Within ML-r²SCAN, TaMnAlGaCo12 in R-3m is found to have a lowest plasmon of 17 eV.
Sr3CaMg8 in R3m was studied in ML-r²SCAN, where its mean interband ε2 from 800 to 2500 nm equals 35.